Compound; Space group; Case; Theory; Remark; Result
amorphous Se31S26As24Ga14Ge5; -; -; an ML model of a learned potential; -; density 3.91 g/cc
amorphous Se58Si35S7; -; -; ML-r2SCAN with HSE06's shift; "a learned potential made the glass; this method failed a lab check"; predicted optical gap E_opt from Tauc extrapolation 2.65 eV
SrBaSiO4(010) slab; #11; from the bulk band edges; ML-DFT-r2SCAN; -; E_vac − E_VBM 6.18 eV
Sr2InRuO6; #148; -; ML-DFT-r2SCAN; -; compression modulus 158 GPa
Hf5N6(10-10) slab; #193; -; ML-DFT-r2SCAN; -; work function φ 3.37 eV
MnFe3Ge2; #11; -; ML-DFT-r2SCAN; -; G-modulus 48.5 GPa
ZnSe/GaAs0.9375Sb0.0625 on In0.25Ga0.75As(001); -; -; ML-HSE06 with spin–orbit coupling; this method failed a lab check; conduction band offset (GaAs0.9375Sb0.0625 relative to ZnSe) -0.26 eV
film of Ta2Se on AlN(0001); -; -; ML-r2SCAN with HSE06 band edges; this method failed a lab check; electron Schottky barrier 1.80 eV
Ba2Al2(B2O5)(BO3)2; #6; B vacancy defect; ML-DFT-HSE06; further charges may be stable; (+1/0) thermodynamic transition level above the valence band edge 1.83 eV
tetragonal TiH2(101)/rhombohedral Bi4Se3(0001) stack; -; -; ML-r2SCAN+rVV10; this method failed a lab check; work of separation 0.70 J/m²
CuMg2AlSe4; #121; Ga-for-Mg substitution; ML-r2SCAN with HSE06 band edges; further charges may be stable; (0/-1) thermodynamic transition level above the valence band edge 2.39 eV
C10H14N2O5(112) slab; #1; from the bulk band edges; ML-DFT-r2SCAN; -; E_vac − E_VBM 6.18 eV